Approximate values: calculated results with some random noise added.

For tellurium occupying the arsenic site at the boundary between the Al0.5Ga0.5As layer and the underlying GaAs(001) (1.56×10¹⁴ cm⁻²), the ΔE for solute transfer (bulk GaAs → bulk Al0.5Ga0.5As) expected from approximate HSE06 is about -0.02 eV.
System: an interstitial hydrogen atom at the interface of AlAs grown on (001)-oriented GaAs (1.56×10¹⁴ cm⁻²) (remark: a nearly equal site gives another shift); functional: approximate r2SCAN; ΔE for solute transfer (bulk GaAs → bulk AlAs): -0.14 eV.
Approximate HSE06 | Be replacing Ge or Si at the interface between Ge and the Si(001) substrate (1.69×10¹⁴ cm⁻²) | transfer energy from bulk Si to bulk Ge | -1.4 eV
If approximate HSE06 is used for Se in place of Ge or Si at the interface of Si on Si0.75Ge0.25(001) (1.66×10¹⁴ per cm²) (remark: the alloy is an ordered stand-in), the resulting partition energy ΔE (in Si − in Si0.75Ge0.25) is about 0.14 eV.
For Br as an interstitial at the interface of Si0.5Ge0.5 on Si(111) (1.95×10¹⁴ per cm²) (remark: another sort of site lies lower; the alloy is an ordered stand-in), the ΔE for impurity transfer (bulk Si → bulk Si0.5Ge0.5) at the approximate r2SCAN level of theory is about -0.3 eV.
In this work, the ΔE for solute transfer (bulk InP → bulk In0.5Ga0.5As) for the Zn-for-Ga or Zn-for-In substitution at the heterointerface of In0.5Ga0.5As on (001)-oriented InP (1.43×10¹⁴ cm⁻²) at the approximate r2SCAN level is about -0.2 eV.
Within the approximate HSE06 approximation, the partition energy ΔE (in Si − in Si0.75Ge0.25) for the Si/Si0.75Ge0.25(001) heterostructure with Se replacing an interfacial Ge or Si atom (1.66×10¹⁴ cm⁻²) (remark: the alloy is an ordered stand-in) takes the value 0.1 eV.
The table lists the approximate r2SCAN ΔE for solute transfer (bulk In0.5Ga0.5As → bulk In0.5Al0.5As) for selenium occupying the arsenic site at the boundary between the In0.5Al0.5As layer and the underlying In0.5Ga0.5As(001) (1.44×10¹⁴ cm⁻²) as about 0.22 eV.
Evaluating the ΔE for impurity transfer (bulk Si → bulk Si0.75Ge0.25) for O as an interstitial at the interface of Si0.75Ge0.25 on Si(110) (1.19×10¹⁴ per cm²) (remark: the alloy is an ordered stand-in) with approximate r2SCAN gives about -0.17 eV.
With exchange and correlation described by approximate r2SCAN, the ΔE for impurity transfer (bulk Si → bulk Si0.5Ge0.5) for an interfacial B_Ge or B_Si defect in the Si0.5Ge0.5/Si(110) heterostructure (1.19×10¹⁴ cm⁻²) (remark: the alloy is an ordered stand-in) is about -0.3 eV.
Approximate HSE06 predicts the ΔE for solute transfer (bulk In0.5Ga0.5As → bulk In0.5Al0.5As) for oxygen occupying the arsenic site at the boundary between the In0.5Al0.5As layer and the underlying In0.5Ga0.5As(001) (1.44×10¹⁴ cm⁻²) to be -1.02 eV.
If approximate r2SCAN is used for the Ge-for-Al or Ge-for-Ga substitution at the heterointerface of Al0.25Ga0.75As on (001)-oriented GaAs (1.56×10¹⁴ cm⁻²), the resulting ΔE for solute transfer (bulk GaAs → bulk Al0.25Ga0.75As) is about 0.11 eV.
The entry for the Sn-for-Ga or Sn-for-In substitution at the heterointerface of In0.25Ga0.75As on (001)-oriented GaAs (1.56×10¹⁴ cm⁻²) records the approximate r2SCAN ΔE for solute transfer (bulk GaAs → bulk In0.25Ga0.75As) as about -0.16 eV.
The approximate HSE06 result for the ΔE for impurity transfer (bulk Si → bulk Si0.75Ge0.25) of Pb in place of Ge or Si at the interface of Si0.75Ge0.25 on Si(110) (1.19×10¹⁴ per cm²) (remark: the alloy is an ordered stand-in) is about 0.11 eV.
When the Be-for-Al or Be-for-Ga substitution at the heterointerface of Al0.5Ga0.5As on (001)-oriented GaAs (1.56×10¹⁴ cm⁻²) is treated with approximate r2SCAN, the ΔE for solute transfer (bulk GaAs → bulk Al0.5Ga0.5As) is 0.18 eV.
The value we adopt for the approximate HSE06 ΔE for solute transfer (bulk GaAs → bulk AlAs) of carbon occupying the arsenic site at the boundary between the AlAs layer and the underlying GaAs(001) (1.56×10¹⁴ cm⁻²) is about -0.22 eV.
